Machine-learning estimates, not calculations

diamond-cubic Ge, Cu(i)-O(i) by ML-estimated DFT-HSE06 => binding energy for neutral pair from neutral constituents (positive = bound) 0.25 eV
cubic GaP, Re(Ga)-Zr(Ga) by surrogate DFT-HSE06 (remark: shallow levels aren't counted) => (1+/0) charge transition level above the VBM 1.54 eV
c-Si, Pt(Si)-Ni(i) by estimated DFT-HSE06 => binding energy for (Pt(Si)-Ni(i))^1- from Pt(Si)^1- + Ni(i)^0 (positive = bound) 0.55 eV
cubic C in Fd-3m, #227, Cl(i)-F(i) by ML-predicted DFT-HSE06 (remark: shallow levels aren't counted) => (0/1-) charge transition level above the VBM 4.14 eV
beta-Si3N4, Al(Si)-Lu(Si) by ML-estimated DFT-HSE06 => binding energy for (Al(Si)-Lu(Si))^2- from Al(Si)^1- + Lu(Si)^1- (positive = bound) -0.72 eV
wurtzite ZnO in P63mc, #186, Cu(Zn)-Be(i) by ML-estimated DFT-HSE06 => binding energy for EF at the CBM (positive = bound) 1.59 eV
zinc blende SiGe, Se(Ge)-F(i), ordered alloy structure by ML-predicted DFT-HSE06 => binding energy for (Se(Ge)-F(i))^1- from Se(Ge)^0 + F(i)^1- (positive = bound) 0.44 eV
bixbyite In2O3, migration of the Pd interstitial, q = +1 by estimated DFT-r2SCAN => migration barrier 0.69 eV